Neural-network predictions for real and hypothetical materials

We ran ML-r²SCAN on tetragonal ErSGe₃ (213) (space group I4mm, tetragonal) and found that its surface energy σ is 0.55 J/m2.
When the (010) face of monoclinic MgScO(BO₃) (space group Cc, monoclinic) is calculated with ML-r²SCAN, the surface energy σ is 1.23 J/m2.
We ran ML-r²SCAN on tetragonal CaPd₈In₄ (space group I4/mmm, tetragonal) and found that its ωp is 4.72 eV.
When the GaP(110)/Rb₂SnCl₆(110) interface is calculated with ML-r2SCAN+rVV10 (remark: this method failed a lab check), the interface separation energy is 0.35 J/m2.
When monoclinic PdPb₃C₆O₁₆ (223̄) (space group Cc, monoclinic) is calculated with ML-RPBE, the Ead of S using RPBE is 0.89 eV.
We ran ML-r2SCAN+rVV10 on GaTe monolayer supported on TiN(100) and found that its work of adhesion W_adh for rigid separation is 0.53 J/m2.
We ran ML-r²SCAN on Cs5K4Y15Rh6Au4 (space group P-3m1) and found that its resistivity ρ at 300 K is 58 uOhm cm.
When the CdSeTe (Te fraction 0.25)/Hg₀.₃₁₂₅Cd₀.₁₈₇₅Mg₀.₅Se heterojunction, coherently strained to (001)-oriented InP is calculated with ML-HSE06+SOC (remark: this method failed a lab check), the valence band offset (CdSe₀.₇₅Te₀.₂₅ relative to Hg₀.₃₁₂₅Cd₀.₁₈₇₅Mg₀.₅Se) is 0.58 eV.
We ran ML-r²SCAN on tetragonal Cs₈LaPr₇Si₂₈Ge₄Pt₃₂ (space group P4/nmm, tetragonal) and found that its K0 is 54 GPa.
When hexagonal MgRh₆Si₄ (space group P6̄m2, hexagonal) is calculated with ML-r²SCAN, the predicted band gap Eg is 0.00 eV.
When Zr₇₀Co₃₀ metallic glass is calculated with ML-r²SCAN (remark: a learned potential made the glass; the modulus is about 15% above a fully relaxed glass's), the Young's modulus E is 74 GPa.
We ran ML-r²SCAN on MnNi15Al4 (space group P4/mmm) and found that its K0 is 199 GPa.
We ran ML-r2SCAN+U on orthorhombic LaNdZr₂O₇ (space group Imma, orthorhombic) (remark: 4f levels left out) and found that its predicted band gap Eg is 4.26 eV.
We ran ML-r2SCAN+rVV10 on amorphous 47.4GeO₂·15.6Ga₂O₃·27.7ZnO·9.2SiO₂ (remark: a learned potential made the glass) and found that its density is 4.55 g/cm^3.
When Zn0.875Mg0.125S0.4375Se0.5625/Zn0.625Mg0.375Se on InP(001) is calculated with ML-HSE06+SOC (remark: this method failed a lab check), the conduction band offset (Zn₀.₆₂₅Mg₀.₃₇₅Se relative to Zn₀.₈₇₅Mg₀.₁₂₅S₀.₄₃₇₅Se₀.₅₆₂₅) is 0.08 eV.
When trigonal YZrTaO₆ (space group P312, trigonal) is calculated with ML-PBE0 (remark: without LO-TO splitting), the highest-frequency Γ mode without LO–TO splitting is 754 1/cm.
We ran ML-r2SCAN+rVV10 on orthorhombic Sr₃HgO₄ (100) (space group Pmmn, orthorhombic) and found that its surface energy σ is 0.61 J/m2.
When tetragonal MgRu₃ (space group P4/mmm, tetragonal) is calculated with ML-PBEsol, the resistivity ρ at 300 K is 18.1 uOhm cm.
When monoclinic Y₆C₂SeS₃ (space group Cm, monoclinic) is calculated with ML-r²SCAN, the K0 is 99 GPa.
We ran ML-r2SCAN with hybrid band edges on the GaN–a-Be₀.₅Lu₀.₅O₀.₇₆N₀.₃₃ interface (remark: a learned potential made the glass; this method failed a lab check) and found that its conduction band offset (Be₀.₅Lu₀.₅O₀.₇₆N₀.₃₃ relative to GaN) is 1.40 eV.
When tetragonal Ba₅Sn₂Bi (312) (space group I4/mcm, tetragonal) is calculated with ML-r²SCAN, the surface energy σ is 0.50 J/m2.
When MoSi₂N₄ monolayer supported on Ta₂Se is calculated with ML-r2SCAN+rVV10, the work of adhesion W_adh for rigid separation is 0.34 J/m2.
We ran ML-r2SCAN+rVV10 on Fd-3m MgAl2O4(110) on Pnma LaYO3(100) (remark: this method failed a lab check) and found that its interface separation energy is 2.65 J/m2.
When tetragonal Ag₆PSi (space group P4/mmm, tetragonal) is calculated with ML-r²SCAN, the ωp is 5.50 eV.